Values estimated by a neural network for real and hypothetical materials.

formula; space group; functional; formation energy [eV/atom]
Ba3Mg2Sn3; Cmcm; ML-r²SCAN; -0.7
PbGeCl6; C2; ML-r2SCAN+U+rVV10; -1.1